Machine-learning estimates, not calculations

cubic HoS(100) on top of orthorhombic V6Si5(010)
functional: ML-estimated r2SCAN+rVV10
work of separation: 2.09 J/m²

R-3m Bi3Se4(0001) on P-3m1 Ho2O2Se(01-11)
functional: ML-estimated r2SCAN+rVV10
remark: this method failed a lab check: work of separation
work of separation: 0.32 J/m²

cubic Mo3Si(100) on top of cubic PmPo(100)
functional: ML-estimated r2SCAN+rVV10
work of separation: 2.09 J/m²

Fm-3m Ni(110) on P213 FeSi(110)
functional: ML-estimated r2SCAN+rVV10
remark: this method failed a lab check: work of separation
work of separation: 4.43 J/m²

tetragonal In(001) on top of hexagonal LaGa2(0001)
functional: ML-estimated r2SCAN+rVV10
work of separation: 2.03 J/m²

I-4 Ni3P(100) on Pm-3n Nb3Ge(110)
functional: ML-estimated r2SCAN+rVV10
work of separation: 4.7 J/m²

hexagonal Be(10-10) on top of hexagonal YSi2(10-10)
functional: ML-estimated r2SCAN+rVV10
work of separation: 2.08 J/m²

hexagonal Os(0001) on top of hexagonal ThNi2(0001)
functional: ML-estimated r2SCAN+rVV10
work of separation: 4.62 J/m²